Output of a DFT surrogate for known or invented materials:

formula & symmetry & system & method & remark & result \\
\hline
VC₆O₂H₄Br₂ & Pmc2₁, orthorhombic & - & ML-r2SCAN+rVV10 & - & m_h 12.8 mₑ \\
a-Ge₀.₀₇Si₀.₂₆Te₀.₅₅S₀.₁₂ & - & - & ML-hybrid DFT (HSE06) & a learned potential made the glass & estimated E_g excluding tail states 1.73 eV \\
LiMgTiTaO6 & R3 & (0001) surface & ML-DFT (r2SCAN) & - & surface energy 0.95 J m-2 \\
AgZn/BP (001) interface & - & - & ML-DFT (r2SCAN) & - & interface energy E_int 1.06 J m-2 \\
β-silicon triboride(110) & - & - & ML-r2SCAN+rVV10 & - & surface energy 2.29 J m-2 \\
OsIr₃Pt₄Si₄(100) & P4̄3m, cubic & - & ML-RPBE & - & adsorption energy of atomic carbon at the GGA-RPBE level 2.09 eV \\
interface between Hf (0001) and rock salt-structured KBr (001) & - & - & ML-r2SCAN+rVV10 with HSE06 band edges & - & electron Schottky barrier 1.40 eV \\
Cs21Hg7RhSF43 & P-1 & - & ML-hybrid DFT (HSE06) & - & estimated bandgap energy 1.66 eV \\